Estimated by a model fitted to DFT

Task: estimate the estimated r2SCAN result for the -1 state of C in interstitial configuration in CdTe (F-43m) (zinc-blende).
Answer: energy barrier for diffusion (excluding formation) 0.73 eV

Q: What does estimated HSE06 give for the O monovacancy as a nearest neighbour of Ge occupying one Ti site in anatase TiO2?
A: The energy lowering upon pairing, Ge_Ti(0) + v_O(+2) → Ge_Ti–v_O(+2) is 0.21 eV.

Q: What does estimated HSE06 give for diffusing S interstitials, q = +2 in Sc2O3 (Ia-3) (bixbyite)?
A: The kinetic barrier to long-range diffusion is 1.78 eV.

Task: estimate the estimated r2SCAN result for Fe atom at an interstitial site with charge +2 in SnO (P4/nmm) (tetragonal).
Answer: energy barrier for diffusion (excluding formation) 0.69 eV

Q: What does ML-estimated HSE06 give for N at an interstitial site and a single Ba atom replacing Hf side by side in monoclinic HfO2 (P21/c) (remark: shallow levels aren't counted)?
A: The 0/-1 thermodynamic level (from VBM) is 2.4 eV.

Q: What does ML-predicted r2SCAN give for vacancy-mediated Ga diffusion in AlAs (F-43m) (zinc-blende, on As's site, paired with a vacancy of As, charge +1)?
A: The diffusion barrier is 2.42 eV.

Task: estimate the ML-estimated HSE06 result for Te(i) in charge state 0 in AlN (wurtzite).
Answer: migration energy 1.51 eV

Task: estimate the ML-estimated r2SCAN result for interstitial Ru diffusion in SiC (P63mc) (4H, charge +1).
Answer: migration barrier 2.57 eV